Estimated by a model fitted to DFT

Calculations on a beryllium atom occupying a silicon lattice site adjacent to a potassium atom occupying a silicon lattice site in 4H-silicon carbide with ML-hybrid DFT (HSE06) (remark: shallow levels aren't counted) yield a (4−/3−) thermodynamic transition level above the valence band edge of 2.68 eV.
With estimated hybrid DFT (HSE06), we obtain for a missing silicon atom adjacent to a fluorine interstitial in α-quartz silica (P3₂21) (remark: shallow levels aren't counted) a (3−/1−) thermodynamic transition level above the valence band edge of 5.03 eV.
With estimated hybrid DFT (HSE06), we obtain for an arsenic atom occupying an oxygen lattice site adjacent to a copper interstitial in rhombohedral perovskite lanthanum aluminate (remark: shallow levels aren't counted) a (0/1+) thermodynamic transition level above the valence band edge of 2.43 eV.
With ML-hybrid DFT (HSE06), we obtain for N on Ga's site next to Sn on Ga's site in wurtzite GaN (P63mc) (remark: shallow levels aren't counted) a (0/1+) thermodynamic transition level above the valence band edge of 2.27 eV.
With ML-predicted hybrid DFT (HSE06), we obtain for La on Zr's site next to a vacancy of Hf in HfZrO4 (Pc) (an ordered alloy) (remark: shallow levels aren't counted) a (2−/1−) thermodynamic transition level above the valence band edge of 1.89 eV.
With ML-estimated hybrid DFT (HSE06), we obtain for a chlorine atom occupying a nitrogen lattice site adjacent to a cobalt interstitial in h-boron nitride (P6₃/mmc) (remark: shallow levels aren't counted) a (1+/3+) thermodynamic transition level above the valence band edge of 1.93 eV.
Calculations on Ag on Ge's site next to In on Ge's site in rutile GeO2 (P42/mnm) with surrogate hybrid DFT (HSE06) (remark: shallow levels aren't counted) yield a (0/1+) thermodynamic transition level above the valence band edge of 0.19 eV.
Calculations on a chlorine atom occupying an oxygen lattice site adjacent to a tungsten atom occupying a zirconium lattice site in monoclinic zirconia (P2₁/c) with ML-estimated hybrid DFT (HSE06) (remark: shallow levels aren't counted) yield a (3+/5+) thermodynamic transition level above the valence band edge of 0.19 eV.
Calculations on a germanium atom occupying an aluminum lattice site adjacent to a copper interstitial in sapphire (alumina) with ML-hybrid DFT (HSE06) (remark: shallow levels aren't counted) yield a (2−/0) thermodynamic transition level above the valence band edge of 7.07 eV.
Calculations on Ag on Si's site next to Pt on Si's site in diamond cubic Si (Fd-3m) with ML-hybrid DFT (HSE06) (remark: shallow levels aren't counted) yield a (0/1+) thermodynamic transition level above the valence band edge of 0.3 eV.
With surrogate hybrid DFT (HSE06), we obtain for a selenium atom occupying an oxygen lattice site adjacent to a tin atom occupying an indium lattice site in bixbyite indium oxide (remark: shallow levels aren't counted) a (3+/5+) thermodynamic transition level above the valence band edge of 0.4 eV.
Calculations on Be on Hf's site next to interstitial Na in monoclinic HfO2 (P21/c) with surrogate hybrid DFT (HSE06) (remark: shallow levels aren't counted) yield a (1+/2+) thermodynamic transition level above the valence band edge of 0.42 eV.